To the reader: each result here is what a machine-learned model estimates the named functional would give, not a calculation or measurement. Some random noise has been added.

If ML-predicted hybrid DFT (HSE06) is used for the niobium–lanthanum complex (Nb_i–La_Si) in diamond cubic Si, the resulting Eb (neutral defects, isolated defects minus complex) is 2.5 eV.
We consider a vacancy–Au defect pair (V_Ge–Au_Si) in zinc-blende SiGe (an ordered alloy), for which the ML-predicted hybrid DFT (HSE06) E_bind (energy cost of separating the pair) for neutral pair from neutral constituents is about 1.6 eV.
Q: What is the ML-predicted hybrid DFT (HSE06) pairing energy (neutral defects, positive means attraction) for N on Si's site next to interstitial C in diamond cubic Si (Fd-3m)? A: 2.6 eV.
System: the Ta-Se pair (Ta_Ge–Se_Ge) in Ge; functional: ML-predicted hybrid DFT (HSE06); E_bind for neutral defects (> 0 is attractive): 1.5 eV.
ML-predicted hybrid DFT (HSE06) predicts the interstitial binding energy (relative to the existing neutral cluster and a distant neutral interstitial, positive if bound) for the defect in diamond-cubic Ge (Fd-3m) made by adding a single Na interstitial to a vacancy decorated with three N on adjacent substitutional sites to be 3.4 eV.
The ML-predicted hybrid DFT (HSE06) functional places the E_b for neutral pair from neutral constituents (isolated defects minus complex) for a pair made of H in an interstitial position and W in an interstitial position (H(i)–W(i)) in diamond cubic silicon (No. 227) at 1.41 eV.
